crystal & symmetry & functional & combined IR intensity of all vibrational modes [km/mol] \\
\hline
BeGeP2 & I-42d & ML-r2SCAN & 876 \\
Ta3Ti3Cu3PbO15 & P-3m1 & ML-r2SCAN & 42877 \\
Cs4MnAs2SeS8 & P-1 & ML-r2SCAN+rVV10 and r2SCAN & 2358 \\
praseodymium gallate (PrGaO3) & R-3c & ML-r2SCAN & 4389 \\
KHHfO3 & C2/c & ML-r2SCAN & 5301 \\
CuGaTeO6 & P2_12_12 & ML-r2SCAN+U and HSE06 & 7180 \\
FrBaF3 & C2/m & ML-r2SCAN+U and HSE06 & 931 \\
Zn3Ni13O16 & Pm-3n & ML-r2SCAN+U and HSE06 & 17755 \\
La8Sb12O35 & P-1 & ML-r2SCAN & 36125 \\
BaLaCuSe3 & Cmcm & ML-r2SCAN+rVV10 and r2SCAN & 1212 \\
Ba3GeSe4 & Pmn2_1 & ML-r2SCAN+rVV10 and r2SCAN & 1576 \\
barium cadmium tantalate (Ba3CdTa2O9) & P-3m1 & ML-r2SCAN & 16431 \\